ML-r2SCAN predicts that tetragonal Ta₂H₃Ir₁₂ in I4/mmm has an enthalpy of formation of -0.3 eV per atom.